Approximate values: calculated results with some random noise added.

What does approximate HSE06 (Ansatz, on a learned potential's structure, mesh ang: 24) give for the GB segregation energy E_seg per defect of the Rh Σ11(113) grain boundary with B substituted at the tight site? -0.7 eV.
Within approximate r2SCAN+rVV10 (VASP, on a learned potential's structure, coarse mesh), the GB segregation energy E_seg per defect for a (11-24) grain boundary in ruthenium doped interstitially with sulfur at position 2 comes to -1.5 eV.
Modelling a Σ9(221) grain boundary in Cu with C in hole 1 and S for its roomy atom and its tight atom taken out with approximate r2SCAN (Ansatz, relaxing), one finds that the GB segregation energy E_seg per defect is about -0.54 eV.
The approximate r2SCAN (VASP, on a learned potential's structure, cutoff ev: 450, mesh ang: 32, semicore: True) result for the GB segregation energy E_seg per defect of a Σ3(112) grain boundary in Mo with O in hole 1, in a 2-fold cell is -1.75 eV.
Our approximate r2SCAN (VASP, on a learned potential's structure, cutoff ev: 450, mesh ang: 32, semicore: True) estimate of the GB segregation energy E_seg per defect for a Σ = 13 (510) tungsten grain boundary with P inserted into interstice 3 is -2.10 eV.
As for the Ru (11-22) grain boundary with C segregated to interstitial sites 2 and 3, the GB segregation energy E_seg per defect with approximate r2SCAN (VASP, on a learned potential's structure, grain ang: 14, mesh ang: 32, relaxed ang: 10) comes out at about -0.96 eV.
Within the approximate HSE06 (Ansatz, on a learned potential's structure, mesh ang: 24) approximation, the GB segregation energy E_seg per defect for the W Σ5(310) grain boundary with O at interstitial site 1 takes the value about -3.35 eV.
